Surrogate-model predictions

{"formula": "m-hafnium dioxide", "case": "Fe interstitial next to substitutional N on the O site", "xc": "ML-estimated HSE06 hybrid DFT", "pairing energy ((N_O–Feᵢ)•• from N_O′ + Feᵢ•••, positive if bound) [eV]": 1.73}